Estimated by a model fitted to DFT

[surrogate HSE] HfO₂ in Pca2₁, no. 29, Fe–K complex (Fe(Hf)–K(Hf)) (remark: shallow levels aren't counted): transition level (-3/-4) above Ev = 2.28 eV